Estimates, from a fitted model

For each compound: ML-estimated band gap [eV]; ML-estimated incompressibility [GPa]; ML-estimated volume per atom [Å^3]; ML-estimated melting point [K]; ML-estimated thermal conductivity k [W m⁻¹ K⁻¹]
InAs₂Se₄Br | 1.70 23 26.6 753 0.69
Cs₂Ge₀.₀₅Sn₁.₉₅IBr₅ | 1.67 16 39.9 729 0.383
Li₂.₃As₀.₂₅Se₀.₇₅ | 2.86 34 16.85 1425 3.00
In2Ge0.85Si0.15Te3 | 0.76 30 31.1 839 0.65
Mg₂TaN₃ | 2.44 170 10.61 2126 5.4
NiP1.94As0.06 | 0.61 140 14.40 1343 10.9
K₂Dy₂Ti₃Se₀.₂S₉.₈ | 1.09 39 23.4 1309 0.94
K₆Co₀.₁₅Mn₀.₈₅Te₄ | 2.21 18 39.2 1035 1.07